# Neural-network predictions for possibly hypothetical materials (not simulated directly)

Calculations on Pt2Te3 on Si(001) with ML-r²SCAN with HSE06 band edges (remark: this method failed a lab check) yield an E_c − E_F at the interface of 0.6 eV.